Learned estimates of DFT results

| Compound | Symmetry | System | Theory | ΔE_f [eV] |
|---|---|---|---|---|
| Mg4Cr2FeGe2 | Cmcm | neutral Cr vacancy, Cr-rich | ML-r²SCAN | 0.7 |
| Y3LiAu2 | I-4m2 | neutral Y vacancy, Y-rich | ML-r²SCAN+rVV10 | 1.9 |
| NiPd₃O₆ | Pbam | neutral V_O defect, at the O-rich extreme | ML-r²SCAN+U | 1.9 |
| Er₂HfS₅ | Pmmm | neutral V_S defect, at the S-rich extreme | ML-r²SCAN | 3.6 |
| NiZr2O5 | Cmcm | neutral O vacancy, O-rich | ML-r²SCAN | 5.7 |
| Pr2SrN3 | P-6 | neutral N vacancy, N-rich | ML-r²SCAN+rVV10 | -0.2 |
| Sr₂ZnP₂ | I4/mmm | neutral V_Zn defect, at the Zn-rich extreme | ML-r²SCAN | 1.9 |
| KLi₁₁BiNb₃O₁₆ | P2₁/c | neutral V_O defect, at the O-rich extreme | ML-r²SCAN | 1.9 |